Approximate values from a learned model for known or invented materials:

Within ML-r2SCAN+rVV10, Ir(100) on a Ru(10-11) substrate, fit 2 is found to have a Φ(film) − Φ(substrate) of 0.60 eV.